Within ML-r2SCAN, Pd6Sn24AgCu2 [Pm, No. 6] is found to have an E_coh of 3.56 eV/atom. Nb2CuSe4 [P3m1, No. 156] was studied in ML-r2SCAN, where its E_coh equals 4.71 eV/atom.